Surrogate-model predictions

| Formula | Method | Remark | Result |
|---|---|---|---|
| Mo5Si3(110) (I4/mcm)/NaHF2(01-12) (R-3m) | ML-predicted r2SCAN+rVV10 | this method failed a lab check: work of separation | work of interfacial separation 0.95 J/m2 |
| Nb3Sn(110) (Pm-3n)/Mo3Te4(10-11) (R-3) | ML-predicted r2SCAN+rVV10 | - | work of interfacial separation 2.34 J/m2 |
| Fm-3m LaSe(100) on Im-3m V(100) | ML-predicted r2SCAN+rVV10 | - | work of interfacial separation 1.86 J/m2 |
| PrMg2(111) (Fd-3m)/BaS(100) (Fm-3m) | ML-predicted r2SCAN+rVV10 | this method failed a lab check: work of separation | work of interfacial separation 0.7 J/m2 |
| Nb2GaC(10-10) (P63/mmc)/Pd(100) (Fm-3m) | ML-predicted r2SCAN+rVV10 | - | work of interfacial separation 3.25 J/m2 |
| MoO2(10-1) (P21/c)/ZrCoBi(110) (F-43m) | ML-predicted r2SCAN+rVV10 | this method failed a lab check: work of separation | work of interfacial separation 2.05 J/m2 |
| Fe3C(110) (Pnma)/GaSb(100) (F-43m) | ML-predicted r2SCAN+rVV10 | this method failed a lab check: work of separation | work of interfacial separation 2.12 J/m2 |
| Cmcm InPO4(011) on P-3m1 CaMg2As2(0001) | ML-predicted r2SCAN+rVV10 | - | work of interfacial separation 1.36 J/m2 |
| NbAs2(20-1) (C2/m)/Cs2P3(001) (Fmmm) | ML-predicted r2SCAN+rVV10 | this method failed a lab check: work of separation | work of interfacial separation 0.46 J/m2 |
| TiSb2(110) (I4/mcm)/Ni3S2(01-12) (R32) | ML-predicted r2SCAN+rVV10 | - | work of interfacial separation 2.38 J/m2 |
| MgGeN2(010) (Pna21)/ZnS(110) (F-43m) | ML-predicted r2SCAN+rVV10 | - | work of interfacial separation 0.74 J/m2 |
| MgTa2O6(100) (P42/mnm)/InSb(100) (F-43m) | ML-predicted r2SCAN+rVV10 | - | work of interfacial separation 0.49 J/m2 |
| Al(111) (Fm-3m)/TiRe(100) (Pm-3m) | ML-predicted r2SCAN+rVV10 | - | work of interfacial separation 5.11 J/m2 |
| MnIr(101) (P4/mmm)/SnO(001) (P4/nmm) | ML-predicted r2SCAN+rVV10 | this method failed a lab check: work of separation | work of interfacial separation 1.33 J/m2 |
| ScAs(100) (Fm-3m)/IrGe(001) (Pnma) | ML-predicted r2SCAN+rVV10 | - | work of interfacial separation 1.48 J/m2 |
| Sb(0001) on Mo2C(101) (ζ-Fe2N structure) | ML-predicted r2SCAN+rVV10 | this method has passed no lab check, and failed one on pairs that react | work of separation (WoS) 1.99 J/m2 |